Output of a DFT surrogate

ordered BeSe0.8S0.2 (Cmc21, No. 36), temperature: 300
functional: ML-DFT (r2SCAN)
isotropic average of the lattice thermal conductivity tensor at 300 K without isotopic disorder (phonon Boltzmann equation, r2SCAN meta-GGA): 63 W/m-K

GaMg2CuSe4 (I-42m, No. 121), T/K = 300
functional: ML-DFT (r2SCAN)
kL (no isotope scattering): 6.1 W/m-K

Ta2BeO6 (P21/c, No. 14), T/K = 300
functional: ML-DFT (r2SCAN)
kL (no isotope scattering): 7.7 W/m-K

PbCd2Br3Cl3 (Cmc21, No. 36), T/K = 300
functional: ML-r2SCAN+rVV10
kL (no isotope scattering): 0.64 W/m-K

ZnSrOS (Pbca, No. 61), T/K = 300
functional: ML-DFT (r2SCAN)
kL (no isotope scattering): 3.17 W/m-K

In2Cu2SeS3 (C2, No. 5)
functional: ML-DFT (r2SCAN)
isotropic average of the lattice thermal conductivity tensor at 300 K without isotopic disorder (phonon Boltzmann equation, r2SCAN meta-GGA): 7.2 W/m-K

CrZn3CdON4 (P21/c, No. 14), temperature: 300
functional: ML-DFT (r2SCAN)
isotropic average of the lattice thermal conductivity tensor at 300 K without isotopic disorder (phonon Boltzmann equation, r2SCAN meta-GGA): 7.7 W/m-K

NbBaO3Cl (Pnma, No. 62), T/K = 300
functional: ML-DFT (r2SCAN)
kL (no isotope scattering): 2.36 W/m-K

ZnCs2SiTe4 (C2/c, No. 15), temperature: 300
functional: ML-r2SCAN+rVV10
isotropic average of the lattice thermal conductivity tensor at 300 K without isotopic disorder (phonon Boltzmann equation, r2SCAN meta-GGA): 0.288 W/m-K

Be3Mg3Se5S (C2/m, No. 12)
functional: ML-r2SCAN+rVV10
isotropic average of the lattice thermal conductivity tensor at 300 K without isotopic disorder (phonon Boltzmann equation, r2SCAN meta-GGA): 7.8 W/m-K

CsGaSe3 (P21/c)
functional: ML-DFT (r2SCAN)
isotropic average of the lattice thermal conductivity tensor at 300 K without isotopic disorder (phonon Boltzmann equation, r2SCAN meta-GGA): 0.39 W/m-K

BSe2 (Pna21, No. 33), T/K = 300
functional: ML-DFT (r2SCAN)
kL (no isotope scattering): 6.0 W/m-K